Estimates, from a fitted model

# ML-estimated band-gap energy [electron volts]; ML-estimated dielectric constant ε_∞; ML-estimated coefficient of thermal conductivity [W/(m K)]
CsO12Ta3Te2 (P-3m1, No. 164) 3.85 4.22 1.7
Ga1.99Hf0.01O3 4.97 3.59 12
AlAs0.1Sb0.9 1.61 9.9 20
B12Ga10Ni8O41 4.26 3.50 6.7
Mg4N4Te 2.46 5.5 4.8
CdO0.7S0.3 1.81 5.3 5.7
Br2Pt3 1.12 8.7 13
Nb0.2Hf0.8N0.5O1.5 2.67 5.5 2.4
defect chalcopyrite cobalt thiogallate 2.43 5.9 4.7
Li2TiBr0.48Cl5.52 2.56 3.63 0.9
Br4H4O4P4Pb3 2.98 4.79 0.9
NaSbO(OH)4 4.52 2.61 1.8
B5.7Al0.3P 3.14 6.9 49
Ag0.2Pb0.8Se 0.40 19.7 0.58
ClMg2P3 2.01 6.4 3.1
EuGd0.92Nd0.08CuS3 1.82 7.0 1.2
barium gallate 4.99 3.09 3.7
Br2Cd3Cl3PTe2 2.60 4.93 0.50
CuO6SSr2 2.79 3.34 2.4
AlC2N4Na 5.00 3.01 6.0
PbS0.97O0.03 0.45 17.4 1.9
AlO9SbSm4 4.00 3.99 1.3
BaY2S4 2.95 5.4 1.9
K2Pt0.95Pd0.05Br6 1.75 4.07 0.68
Sr3Co1.46In0.54O6 1.46 4.41 1.8
B3NaO6Zn 4.33 2.46 3.1
Mg2Ge0.09Si0.91 0.80 13.6 4.8
SnTe0.8Se0.2 0.21 42.8 1.6
BaCdGeSe4 (Ama2, No. 40) 2.57 5.7 0.77
Rb0.92Cu0.08I 4.71 2.70 0.8
Sr0.04Pt0.96O2 1.35 10.3 30
Na8O6Sn 3.57 2.73 4.0